Machine-learning estimates

Task: estimate the ML model of a dielectric-dependent hybrid+SOC result for β-Al1.5Ga0.5O3/β-AlIn0.5Ga0.5O3 on β-Al0.25In0.25Ga1.5O3(010) (remark: this method failed a lab check).
Answer: valence band offset ΔEv (positive if lower in β-AlIn0.5Ga0.5O3) -0.07 eV

Q: What does an ML model of a dielectric-dependent hybrid+SOC give for Sr0.5Ca0.5SnO3/SrTiO3 on AgTa0.25Nb0.75O3(001) (remark: this method failed a lab check)?
A: The valence band offset ΔEv (positive if lower in SrTiO3) is -1.07 eV.

Task: estimate the ML model of a dielectric-dependent hybrid+SOC result for the β-(In0.25Ga0.75)2O3/β-(In0.125Ga0.875)2O3 heterojunction on β-Al1.5In0.25Ga0.25O3(−201) (remark: this method failed a lab check).
Answer: valence band offset ΔEv (positive if lower in β-In0.25Ga1.75O3) 0.19 eV

Task: estimate the ML model of a dielectric-dependent hybrid+SOC result for the NaTa0.25Sb0.75O3/BiAl0.25Sc0.75O3 heterojunction on AgNbO3(001) (remark: this method failed a lab check).
Answer: valence band offset ΔEv (positive if lower in BiAl0.25Sc0.75O3) -1.54 eV

Task: estimate the ML model of a dielectric-dependent hybrid+SOC result for CaSn0.5Ge0.5O3/Ba0.5Pb0.5SnO3 on Ba0.5Ca0.5Zr0.75Ti0.25O3(001) (remark: this method failed a lab check).
Answer: valence band offset ΔEv (positive if lower in Ba0.5Pb0.5SnO3) -0.46 eV

Q: What does an ML model of a dielectric-dependent hybrid+SOC give for the β-(Al0.375Ga0.625)2O3/β-Al1.25In0.5Ga0.25O3 heterojunction on β-AlGaO3(001) (remark: this method failed a lab check)?
A: The valence band offset ΔEv (positive if lower in β-Al1.25In0.5Ga0.25O3) is -0.08 eV.

Q: What does an ML model of a dielectric-dependent hybrid+SOC give for the K0.5Na0.5TaO3/CaTiO3 heterojunction on Ca0.5Pb0.5Zr0.5Ge0.5O3(001) (remark: this method failed a lab check)?
A: The valence band offset ΔEv (positive if lower in CaTiO3) is -0.21 eV.

Q: What does an ML model of a dielectric-dependent hybrid+SOC give for the β-(Al0.25Ga0.75)2O3/β-(Al0.625Ga0.375)2O3 heterojunction on β-Al0.75Ga1.25O3(010) (remark: this method failed a lab check)?
A: The valence band offset ΔEv (positive if lower in β-Al1.25Ga0.75O3) is 0.14 eV.

Task: estimate the ML model of a dielectric-dependent hybrid+SOC result for the Na0.5Ag0.5NbO3/K0.5Ag0.5NbO3 heterojunction on KTa0.5Nb0.5O3(001) (remark: this method failed a lab check).
Answer: valence band offset ΔEv (positive if lower in K0.5Ag0.5NbO3) 0.19 eV

Task: estimate the ML model of a dielectric-dependent hybrid+SOC result for the PbSnO3/SrZr0.75Hf0.25O3 heterojunction on Ca0.5Pb0.5HfO3(001) (remark: this method failed a lab check).
Answer: valence band offset ΔEv (positive if lower in SrZr0.75Hf0.25O3) 1.01 eV

Task: estimate the ML model of a dielectric-dependent hybrid+SOC result for LaLuO3/LaAl0.5Y0.5O3 on SrHfO3(001) (remark: this method failed a lab check).
Answer: valence band offset ΔEv (positive if lower in LaAl0.5Y0.5O3) 0.28 eV

Task: estimate the ML model of a dielectric-dependent hybrid+SOC result for the LaScO3/LaGa0.75Sc0.25O3 heterojunction on PbHfO3(001) (remark: this method failed a lab check).
Answer: valence band offset ΔEv (positive if lower in LaGa0.75Sc0.25O3) -0.05 eV

Q: What does an ML model of a dielectric-dependent hybrid+SOC give for BaHf0.5Ge0.5O3/BaZrO3 on LaSc0.5Lu0.5O3(001) (remark: this method failed a lab check)?
A: The valence band offset ΔEv (positive if lower in BaZrO3) is 0.15 eV.

Task: estimate the ML model of a dielectric-dependent hybrid+SOC result for the YGaO3/LaScO3 heterojunction on LSAT(001) (remark: this method failed a lab check).
Answer: valence band offset ΔEv (positive if lower in LaScO3) -0.29 eV

Task: estimate the ML model of a dielectric-dependent hybrid+SOC result for the LaAl0.25Y0.75O3/CaHfO3 heterojunction on BiInO3(001) (remark: this method failed a lab check).
Answer: valence band offset ΔEv (positive if lower in CaHfO3) 0.45 eV

Q: What does an ML model of a dielectric-dependent hybrid+SOC give for the β-AlGaO3/β-Ga2O3 heterojunction on β-In0.5Ga1.5O3(010) (remark: this method failed a lab check)?
A: The valence band offset ΔEv (positive if lower in β-Ga2O3) is -0.01 eV.

Task: estimate the ML model of a dielectric-dependent hybrid+SOC result for the β-(Al0.25Ga0.75)2O3/β-Al1.25In0.25Ga0.5O3 heterojunction on β-Al0.25Ga1.75O3(−201) (remark: this method failed a lab check).
Answer: valence band offset ΔEv (positive if lower in β-Al1.25In0.25Ga0.5O3) 0.07 eV

Task: estimate the ML model of a dielectric-dependent hybrid+SOC result for the YInO3/SrTi0.25Ge0.75O3 heterojunction on SrHf0.5Ge0.5O3(001) (remark: this method failed a lab check).
Answer: valence band offset ΔEv (positive if lower in SrTi0.25Ge0.75O3) -0.01 eV

Task: estimate the ML model of a dielectric-dependent hybrid+SOC result for the SrHf0.25Ti0.75O3/K0.5Ag0.5Nb0.25Sb0.75O3 heterojunction on LaAl0.5Y0.5O3(001) (remark: this method failed a lab check).
Answer: valence band offset ΔEv (positive if lower in K0.5Ag0.5Nb0.25Sb0.75O3) -0.04 eV

Task: estimate the ML model of a dielectric-dependent hybrid+SOC result for β-Al0.75In0.5Ga0.75O3/β-In0.25Ga1.75O3 on β-AlGaO3(001) (remark: this method failed a lab check).
Answer: valence band offset ΔEv (positive if lower in β-In0.25Ga1.75O3) 0.13 eV

Q: What does an ML model of a dielectric-dependent hybrid+SOC give for LaInO3/NaSbO3 on BaTiO3(001) (remark: this method failed a lab check)?
A: The valence band offset ΔEv (positive if lower in NaSbO3) is 0.77 eV.

Q: What does an ML model of a dielectric-dependent hybrid+SOC give for β-Al1.5Ga0.5O3/β-Al1.25Ga0.75O3 on β-AlGaO3(001) (remark: this method failed a lab check)?
A: The valence band offset ΔEv (positive if lower in β-Al1.25Ga0.75O3) is -0.09 eV.

Task: estimate the ML model of a dielectric-dependent hybrid+SOC result for La0.5Bi0.5LuO3/SrZrO3 on KNb0.75Sb0.25O3(001) (remark: this method failed a lab check).
Answer: valence band offset ΔEv (positive if lower in SrZrO3) 1.45 eV

Q: What does an ML model of a dielectric-dependent hybrid+SOC give for the β-Al0.75In0.25GaO3/β-Al1.25In0.25Ga0.5O3 heterojunction on β-Al0.75In0.5Ga0.75O3(001) (remark: this method failed a lab check)?
A: The valence band offset ΔEv (positive if lower in β-Al1.25In0.25Ga0.5O3) is 0.21 eV.

Q: What does an ML model of a dielectric-dependent hybrid+SOC give for LaAlO3/AgTa0.75Sb0.25O3 on Ba0.5Pb0.5TiO3(001) (remark: this method failed a lab check)?
A: The valence band offset ΔEv (positive if lower in AgTa0.75Sb0.25O3) is -0.30 eV.

Task: estimate the ML model of a dielectric-dependent hybrid+SOC result for the β-(Al0.75Ga0.25)2O3/β-Ga2O3 heterojunction on β-Al0.25Ga1.75O3(−201) (remark: this method failed a lab check).
Answer: valence band offset ΔEv (positive if lower in β-Ga2O3) -0.36 eV

Q: What does an ML model of a dielectric-dependent hybrid+SOC give for the β-Al0.5In0.25Ga1.25O3/β-Al0.75In0.25GaO3 heterojunction on β-Al0.5Ga1.5O3(001) (remark: this method failed a lab check)?
A: The valence band offset ΔEv (positive if lower in β-Al0.75In0.25GaO3) is 0.10 eV.

Task: estimate the ML model of a dielectric-dependent hybrid+SOC result for the NaTa0.25Sb0.75O3/KSbO3 heterojunction on KTaO3(001) (remark: this method failed a lab check).
Answer: valence band offset ΔEv (positive if lower in KSbO3) -0.19 eV

Q: What does an ML model of a dielectric-dependent hybrid+SOC give for KTa0.5Nb0.5O3/SrSnO3 on PbSnO3(001) (remark: this method failed a lab check)?
A: The valence band offset ΔEv (positive if lower in SrSnO3) is 0.69 eV.

Q: What does an ML model of a dielectric-dependent hybrid+SOC give for KTaO3/LaAl0.25Y0.75O3 on KTaO3(001) (remark: this method failed a lab check)?
A: The valence band offset ΔEv (positive if lower in LaAl0.25Y0.75O3) is -0.09 eV.

Q: What does an ML model of a dielectric-dependent hybrid+SOC give for LaScO3/YLuO3 on SrTiO3(001) (remark: this method failed a lab check)?
A: The valence band offset ΔEv (positive if lower in YLuO3) is -0.38 eV.

Q: What does an ML model of a dielectric-dependent hybrid+SOC give for the SrSn0.5Ti0.5O3/PbZrO3 heterojunction on Ba0.5Pb0.5SnO3(001) (remark: this method failed a lab check)?
A: The valence band offset ΔEv (positive if lower in PbZrO3) is -1.01 eV.